Estimated by a model fitted to DFT

Pm-3m TmAu(100)/Pm-3m ScAl3(111) junction; surrogate r2SCAN+rVV10; work of separation 2.58 J/m²
I41/amd Mo2N(101)/P63/mmc Re(10-10) junction; surrogate r2SCAN+rVV10; work of separation 6.25 J/m²